Surrogate-model predictions

With estimated r²SCAN+rVV10, we obtain for Tl(0001) on C-ended Ti3AlC(001) (antiperovskite structure) (remark: this method has passed no lab check, and failed one on pairs that react) an ideal work of separation (W_sep) of 1.5 J/m². With estimated r²SCAN+rVV10, we obtain for YPt2(110) covered by NbC(100) a separation work of 2.7 J/m². Calculations on Pr2O2S(0001) covered by BaHI(001) with estimated r²SCAN+rVV10 yield a separation work of 0.2 J/m². With estimated r²SCAN+rVV10, we obtain for P4/mmm MnIr(112) on P42/mnm IrO2(100) a separation work of 3.4 J/m².